Approximate values from a learned model for real and hypothetical materials

With ML-r2SCAN, we obtain for gallium dissolved at low concentration in Fe (space group No. 217) a heat of solution from its element of -0.45 eV.
With ML-r2SCAN+rVV10, we obtain for amorphous (Al2O3)0.361(SiO2)0.381(MgO)0.259 (remark: a learned potential made the glass) a density of 2.87 g/cm³.
With ML-r2SCAN+rVV10 with HSE06 band edges, we obtain for Pmc21 AlGaN2(100) [wurtzite (11-20)] on P63mc CdSe(11-20) a valence offset (film less substrate) of -0.91 eV.
With an ML model of a learned potential, we obtain for amorphous Ge32Ga12Se25Te31 a density of 5.03 g/cm³.
With ML-HSE06 on a learned potential's paths, we obtain for Hg migration by the vacancy mechanism in TbHg2AuSe4 (space group I-42d) (charge: 1, path: the easiest) a migration barrier of 0.65 eV.
With ML-r2SCAN, we obtain for Na1 P2 S6 Sc1 (space group No. 43) an electron effective mass of 4.0 m_e.
With an ML model of the study of adsorption in HSE06+D4 (starting from r2SCAN's structures), we obtain for the Be1 O8 V4 (110) surface (space group No. 44) an adsorption energy of OH by HSE06+D4 of -0.16 eV.
With ML-r2SCAN with HSE06's shift, we obtain for amorphous Sb36Te25Se39 (remark: a learned potential made the glass; this method failed a lab check) an estimated Tauc gap of 0.98 eV.